Surrogate-model predictions

HfO2 (space group Pca21), Si on Hf's site next to interstitial N by surrogate hybrid DFT (HSE06) -> binding energy (positive if they attract) (Si_Hf(0) + N_i(+1) → Si_Hf–N_i(+1)) 1.49 eV